Surrogate-model predictions

LaRh(001)/Sr2NBr(0001) interface / ML-r2SCAN+rVV10 (remark: this method failed a lab check: work of separation) / work of separation: 0.6 J/m²
Im-3m Mo(100) on F-43m BeSe(110) / ML-r2SCAN+rVV10 (remark: this method failed a lab check: work of separation) / work of separation: 2 J/m²
P213 CoSi(110) on Fm-3m NdTe(100) / ML-r2SCAN+rVV10 / work of separation: 1.7 J/m²
Cmcm HfSi2(010) on Fm-3m Ag(111) / ML-r2SCAN+rVV10 / work of separation: 2.3 J/m²
SnO2(110)/ZrSe2(0001) interface / ML-r2SCAN+rVV10 / work of separation: 0.3 J/m²
Ccce AuSn4(010) on Fd-3m LaPt2(111) / ML-r2SCAN+rVV10 / work of separation: 2.2 J/m²
R-3m Ti5Al2C3(0001) on I4/mcm CoSn2(100) / ML-r2SCAN+rVV10 / work of separation: 3 J/m²
Nb2B3(111)/TaRuSb(110) interface / ML-r2SCAN+rVV10 (remark: this method failed a lab check: work of separation) / work of separation: 3.2 J/m²
cubic CuI(110)/HgI2(001) interface / ML-r2SCAN+rVV10 / work of separation: 0.1 J/m²
P6/mmm TiB2(10-12) on P212121 As2O5(100) / ML-r2SCAN+rVV10 (remark: this method failed a lab check: work of separation) / work of separation: 5.3 J/m²
TbMg(111)/Ag(111) interface / ML-r2SCAN+rVV10 / work of separation: 2.1 J/m²
LaH2(110)/RuB2(110) interface / ML-r2SCAN+rVV10 / work of separation: 2.1 J/m²
HfGe2(010)/HoTl(111) interface / ML-r2SCAN+rVV10 / work of separation: 2.3 J/m²
P-6m2 MoP(0001) on Fm-3m TiN(100) / ML-r2SCAN+rVV10 / work of separation: 3.2 J/m²
YbHg(110)/body-centered cubic W(110) interface / ML-r2SCAN+rVV10 / work of separation: 2.9 J/m²
YH2(111)/CuRhO2(10-14) interface / ML-r2SCAN+rVV10 (remark: this method failed a lab check: work of separation) / work of separation: 3.8 J/m²
Al(111)/MnF2(110) interface / ML-r2SCAN+rVV10 (remark: this method failed a lab check: work of separation) / work of separation: 0.9 J/m²
BaPdS2(010)/BeSe(110) interface / ML-r2SCAN+rVV10 / work of separation: 0.3 J/m²
Fm-3m Ag(100) on Pm-3m LaMg(100) / ML-r2SCAN+rVV10 / work of separation: 2 J/m²
Zr5Te4(100)/Hf3Ge2(100) interface / ML-r2SCAN+rVV10 / work of separation: 1.4 J/m²
Ta2Ni(110)/BeO(11-20) interface / ML-r2SCAN+rVV10 (remark: this method failed a lab check: work of separation) / work of separation: 1.6 J/m²
RbCl(100)/AlP(110) interface / ML-r2SCAN+rVV10 / work of separation: 0.3 J/m²
Ti5Si3(10-10)/KLaO2(10-14) interface / ML-r2SCAN+rVV10 (remark: this method failed a lab check: work of separation) / work of separation: 1.3 J/m²
rock-salt NbN(100)/Sc3InN(110) interface / ML-r2SCAN+rVV10 / work of separation: 1.9 J/m²
interface between Ga(010) and tungsten carbide-structured TaN(10−10) / ML-r2SCAN+rVV10 (remark: this method has passed no lab check, and failed one on pairs that react) / work of separation: 1.4 J/m²
Ga(100)/Nb(110) interface / ML-r2SCAN+rVV10 / work of separation: 3.5 J/m²
Ti3Se4(10-10)/t-ZrO2(101) interface / ML-r2SCAN+rVV10 (remark: this method failed a lab check: work of separation) / work of separation: 1.3 J/m²
TiH2(101)/Ni3N(0001) interface / ML-r2SCAN+rVV10 / work of separation: 3.3 J/m²
Al4C3(0001)/SnO2(101) interface / ML-r2SCAN+rVV10 / work of separation: 1.7 J/m²
HoNiSb(110)/LaYO3(001) interface / ML-r2SCAN+rVV10 / work of separation: 2 J/m²
Pnma Ni2Si(101) on Pm-3m YPt3(110) / ML-r2SCAN+rVV10 / work of separation: 4.2 J/m²
interface between Cu(111) and Ta2Si(101) / ML-r2SCAN+rVV10 (remark: this method has passed no lab check, and failed one on pairs that react) / work of separation: 3.5 J/m²